Neural-network predictions for materials that may not exist:

When Au1 Bi2 Ge6 Ni4 in F$\bar{4}$3m is calculated with ML-r²SCAN, the average linear thermal expansivity at room temperature is 14.9 ×10⁻⁶ K⁻¹. When Br1 Cl3 Pd1 Tl2 in Amm2 is calculated with ML-r2SCAN+rVV10, the predicted bandgap energy is 1.02 eV. We ran ML-GGA-PBEsol on the (10-13) surface of ZrMo2N2 in P-3m1 and found that its electron work function is 3.66 eV. We ran ML-r²SCAN on the Be1 C2 Ga2 (110) surface in P$\bar{4}$m2 and found that its VBM depth below vacuum is 4.45 eV.